Values estimated by a neural network for known or invented materials

Task: estimate the ML-r²SCAN+rVV10 result for the hexagonal TaB2(0001)/cubic AlAs(110) interface (remark: this method failed a lab check).
Answer: W_sep 2.8 J/m²